Rough figures, taken from calculations and perturbed at random.

The approximate HSE06 with spin–orbit coupling hole barrier from the first layer into the second for the Si1−xGex (x = 0.03125)–Si1−xGex (x = 0.5) heterointerface, strained to Si (001) is -0.50 eV.
Estimated hole barrier from the first layer into the second for In0.8125Ga0.1875As0.1875P0.8125/In0.6875Al0.3125As0.6875P0.3125 on InP(001) (approximate HSE06 with spin–orbit coupling): about -0.15 eV.
Method: approximate dielectric-dependent hybrid with spin–orbit coupling; property: hole barrier from the first layer into the second; structure: the β-Al1.25In0.5Ga0.25O3–β-(AlxGa1−x)2O3 (x = 0.25) heterointerface, strained to β-Al1.25In0.5Ga0.25O3 (010) (remark: this method failed a lab check: barrier for holes); value: about -0.2 eV.
Next is the InAs0.1875P0.75Sb0.0625–Zn0.75Cd0.25S0.4375Te0.5625 heterointerface, strained to InP (110), where approximate HSE06 with spin–orbit coupling puts the hole barrier from the first layer into the second at 0.3 eV.
